La₁₆Be₃AlPd₂₁Rh₇ (P1) by ML-DFT (r2SCAN) => stiffness matrix element C44 24.8 GPa
MgMnNb₅Ni₃O₁₈ (P1̄) by ML-r2SCAN+U => stiffness matrix element C44 69.1 GPa
Ce₆FeGe₂O₁₄ (Pbca) by ML-DFT (r2SCAN) => stiffness matrix element C44 49.1 GPa
Sr₂Co₅Cu₄Ru₅Au₄ (P6̄m2) by ML-DFT (r2SCAN) => stiffness matrix element C44 29.2 GPa
Zr3Sn2S8 (C2/m) by ML-DFT (r2SCAN) => stiffness matrix element C44 25.1 GPa
Ti₂Ga₆Co₃RuO₁₈ (P6₃/mmc) by ML-r2SCAN+U => stiffness matrix element C44 70.1 GPa
Zr4Au3Cu (Pm) by ML-DFT (r2SCAN) => stiffness matrix element C44 55.9 GPa
MgGaAlO₄ (P4₁) by ML-r2SCAN+U => stiffness matrix element C44 142.4 GPa
Ta7B2 (Pmmm) by ML-DFT (r2SCAN) => stiffness matrix element C44 115.7 GPa
FrGd2F7 (Cmmm) by ML-DFT (r2SCAN) => stiffness matrix element C44 16.2 GPa
Lu3Mg (P63/mmc) by ML-DFT (r2SCAN) => stiffness matrix element C44 25.7 GPa
MgNi₆Ge₄ (P6̄m2) by ML-DFT (r2SCAN) => stiffness matrix element C44 45.7 GPa